Surrogate-model predictions

bcc Ra(100)/rhombohedral Ti8C5(0001) junction | estimated r2SCAN+rVV10 | work of separation: 1.43 J/m²
cubic CuI(111)B/antifluorite Na2Te(111) junction | estimated r2SCAN+rVV10 | work of separation: 0.39 J/m²
P63/mmc Zr(10-10) on R-3m B(01-12) | estimated r2SCAN+rVV10 (remark: this method failed a lab check: work of separation) | work of separation: 5.28 J/m²
cubic RbCaF3(110)/cubic RbCl(100) junction | estimated r2SCAN+rVV10 | work of separation: 0.35 J/m²